{"compound": "CaRh2V2", "space_group": "#164", "method": "ML-r2SCAN", "ρλ along the worst axis [×10⁻¹⁶ Ω m²]": 35}
{"compound": "BiAlSe3", "space_group": "P21/m", "method": "ML-HSE06", "predicted fundamental gap including spin–orbit effects [eV]": 1.0}